Estimated by a model fitted to DFT

Formula  Method  Remark  Interfacial work of separation [J/m²]
V3B4(110) [Immm]/MgPd(111) [Pm-3m] interface  estimated r2SCAN+rVV10  -  3.06
P4/mmm MnGa(001) on P21/c Ca3WO6(010)  estimated r2SCAN+rVV10  this method failed a lab check: work of separation  1.84
WB(112) [I4_1/amd]/Ni3S2(10-11) [R32] interface  estimated r2SCAN+rVV10  -  2.43
Rh(110) [Fm-3m]/Pd16S7(110) [I-43m] interface  estimated r2SCAN+rVV10  -  3.69
Hf3AlN(010) [Cmcm]/NdSe(100) [Fm-3m] interface  estimated r2SCAN+rVV10  -  2.14
BiGaO3(001) [Pcca]/K2MgH4(001) [I4/mmm] interface  estimated r2SCAN+rVV10  -  0.42
Im-3m Fe(100) on Pm-3n W(110)  estimated r2SCAN+rVV10  -  5.13
MoP(10-10) [P-6m2]/Hf(0001) [P6_3/mmc] interface  estimated r2SCAN+rVV10  -  4.63
Pm-3m LuMg(100) on C2/m Ga2O3(100)  estimated r2SCAN+rVV10  this method failed a lab check: work of separation  2.72
NbFeSb(110) [F-43m]/BaTiF6(11-20) [R-3m] interface  estimated r2SCAN+rVV10  -  0.48
Sc(0001)/MoO2(−101) stack  estimated r2SCAN+rVV10  this method has passed no lab check, and failed one on pairs that react  3.96
CuPd(110)/PtSi(011) stack  estimated r2SCAN+rVV10  this method has passed no lab check, and failed one on pairs that react  3.16